Crystal  Space group  Functional  Result
ScF₃  P3̄c1  ML-r2SCAN  electronic dipole polarizability 3.76 Å³ per formula unit
C12H23PPd  P-1  ML-r2SCAN+rVV10 shifted to the HSE06 gap  Abbe number 26.5
ZrMgO₃  R3c  ML-HSE06, on the structure from r2SCAN+U, of the electrons alone, at long wavelengths  optical refractive index 1.95
La₂CaO₄  Cmcm  ML-r2SCAN  vibrational Helmholtz free energy at 100 K 43.4 meV/atom
V5Sb4Al  P4/mmm  ML-r2SCAN  magnetic energy difference ΔE = E_other − EFM (lowest-energy other order) -159 meV per magnetic atom
SrMg6Ag6  Immm  ML-r2SCAN  αs (opaque sample) 15.3 %
C₈H₈Cl₂CoB₂Se₂  C2/c  ML-r2SCAN+rVV10 shifted to the HSE06 gap  refractive-index anisotropy at 589 nm 0.28
TaHfMn₂O₈  Cmmm  ML-r2SCAN+U  bulk modulus of elasticity 203 GPa
AgInSiSe4  I-4  ML-r2SCAN+rVV10  cV(298 K) 0.286 kJ/(kg K)
BaRbTeC₃N₃O₅  Pnma  ML-r2SCAN  r2SCAN Eg w/o SOC 3.64 eV
Ge₁₂ZnIn₃  P4/mmm  ML-r2SCAN  interband imaginary permittivity ε″ at 0.5 eV 67
MoCeO₃  R3̄m  ML-r2SCAN+U  largest gap in the phonon spectrum 23 cm^-1